| Formula | Theory | Remark | Work of separation [J/m²] |
|---|---|---|---|
| two-layer Al2Po3 slab | ML-r2SCAN+rVV10 | this method failed a lab check | 0.240 |